These notes report only estimates from a machine-learned model of what the named methods would give, not calculations or measurements. Some random noise has been added.

The ML-predicted DFT-HSE06 number for the binding energy of the complex (neutral pair from neutral constituents, positive if bound) of the aluminum–sulfur complex (Al_i–S_Si) in zinc-blende SiGe (F-43m, an ordered alloy) is 2.2 eV.
The ML-predicted DFT-HSE06 result for the binding energy E<sub>b</sub> for neutral pair from neutral constituents (> 0 is attractive) of Pt on Ge's site next to interstitial Zn in zinc-blende SiGe (F-43m, an ordered alloy) is 1.9 eV.
ML-predicted DFT-HSE06 complex binding energy for neutral defects (isolated defects minus complex) for the Co-N pair (Co_Ge–N_Ge) in germanium: 1.2 eV.
Next is Ni on Ge's site next to Ru on Si's site in zinc-blende SiGe (F-43m, an ordered alloy), where ML-predicted DFT-HSE06 puts the binding energy E<sub>b</sub> for neutral pair from neutral constituents (energy cost of separating the pair) at 0.15 eV.
Density functional theory with ML-predicted DFT-HSE06 puts the complex binding energy (neutral pair from neutral constituents, positive = bound) for interstitial copper complexed with interstitial oxygen in germanium at 0.6 eV.
When diamond cubic Si (Fd-3m) containing Zr at an interstitial site attached to the Zn3V complex (remark: all defects neutral) is treated with ML-predicted DFT-HSE06, the stepwise interstitial binding energy is 2.3 eV.
Modelling interstitial Ru next to interstitial Ta in zinc-blende SiGe (F-43m, an ordered alloy) with ML-predicted DFT-HSE06, one finds that the binding energy (positive if they attract) (between neutral defects) is 1.22 eV.
The ML-predicted DFT-HSE06 functional places the binding energy Eb for neutral defects (> 0 is attractive) for a pair made of a Ge vacancy and an interstitial Ni atom (V_Ge–Ni_i) in zinc blende Si0.5Ge0.5 (F-43m, compositionally ordered alloy) at 3.3 eV.
The pair binding energy (neutral defects, > 0 is attractive) that ML-predicted DFT-HSE06 assigns to Ag on Si's site next to O on Si's site in diamond cubic Si (Fd-3m) is about 1.9 eV.
Within ML-predicted DFT-HSE06, the pair binding energy (neutral pair from neutral constituents, isolated defects minus complex) for a defect pair of a La-on-Ge substitution and the Al interstitial in zinc-blende Si0.5Ge0.5 (chemically ordered alloy) comes to 2.6 eV.
System: a zinc–oxygen defect pair (Zn_Ge–O_i) in diamond-cubic Ge; functional: ML-predicted DFT-HSE06; binding energy Eb (neutral defects, positive = bound): 0.6 eV.
ML-predicted DFT-HSE06 predicts the pair binding energy (neutral pair from neutral constituents, positive = bound) for the palladium-boron pair (Pd_Si–B_i) in zincblende SiGe (an ordered alloy) to be 3.16 eV.
The binding energy (> 0 is attractive) for neutral pair from neutral constituents for a pair made of a nickel interstitial and a tantalum interstitial in diamond-cubic germanium, according to ML-predicted DFT-HSE06, is about 1.3 eV.
What does ML-predicted DFT-HSE06 give for the binding energy (positive if they attract) (between neutral defects) of a rhenium substitutional paired with an interstitial titanium atom (Re_Si–Ti_i) in diamond cubic elemental silicon (Fd-3m)? 2.20 eV.
For the stepwise interstitial binding energy for the BeV cluster in diamond cubic Si (Fd3̄m, #227) after capturing interstitial W (remark: all defects neutral), the ML-predicted DFT-HSE06 value is 3.03 eV.
As for the Hf interstitial added to the dopant-decorated vacancy BeV in silicon, the interstitial trapping energy (energy before capture minus energy after, neutral charge states throughout) with ML-predicted DFT-HSE06 comes out at about 3.9 eV.
ML-predicted DFT-HSE06 association energy for neutral defects (positive if bound) for Ru on Si's site next to interstitial Al in zinc-blende SiGe (F-43m, an ordered alloy): about 2.09 eV.
In the ML-predicted DFT-HSE06 description of Al on Ge's site next to Sr on Si's site in zinc-blende SiGe (F-43m, an ordered alloy), the binding energy Eb for neutral defects (positive means attraction) is about 1.33 eV.
